These calculated values have been blurred a little, so none is exact

baddeleyite-type hafnium(IV) oxide, O-site F paired with a Hf vacancy | approximate HSE06 hybrid DFT (remark: the host may rearrange around F_O–v_Hf(+2); a lower state of F_O–v_Hf(+2) may be missing; the host may rearrange around F_O–v_Hf(+1)) | charge-state transition level (2+/1+) referenced to the VBM: 0.48 eV